Estimates, from a fitted model

Columns: ML-estimated elastic constant c11 [GPa]; ML-estimated average atomic volume [Å³/atom]; ML-estimated Debye temperature [K]
Ti0.96Sn0.04S2 is 140 19.32 325
Fe0.6Al0.19Ga0.19Mn0.02CO3 is 235 10.05 536
RbF0.17Br0.83 is 34.2 37.5 147
Fe0.32Rh1.68 is 361 13.62 445
Li16La2MoRu2O18 is 160 9.77 531
SnGeO4 is 345 10.64 614
Y5Sb2As3 is 146 26.2 311
TaSiV is 359 14.58 447
HfGe3 is 180 17.72 356
Rb0.3Na0.7Br is 37.4 31.1 183
InC is 214 16.17 331
B4Pd is 380 8.42 689
Cu0.9977Pd0.0023 [Fm-3m] is 168 11.73 343
CeLa11Cl is 41.0 36.5 146
KEuTe2 is 50.0 36.5 154
In2Sn3N6 is 271 13.50 420
Li0.98Na0.02F [Fm-3m] is 109 8.35 689
Al2Ti3Ca3O12 is 298 10.95 719
Nd2CaS2O10 is 160 12.84 416
praseodymium dititanate (Pr2Ti2O7) is 300 12.41 500
Co0.7Ni0.3 is 302 11.00 463
Mn0.44Rh0.56 is 250 14.02 387
Li1.85Ag0.15Se is 58 18.33 330
Na2ReO3 is 197 11.29 436
FeK3F6 is 67 16.42 327
Mg0.95Mn0.05O2H2 is 154 8.17 570
SrCsH3 is 44.5 22.9 222
Ti0.9Ta0.1 is 150 17.62 299
BRhNi is 340 10.16 422
Ge3Sr3Ga2O12 is 201 12.76 493
PbMg0.5Nb0.5O3 is 177 12.95 344
KIrBr4 is 28.5 30.6 122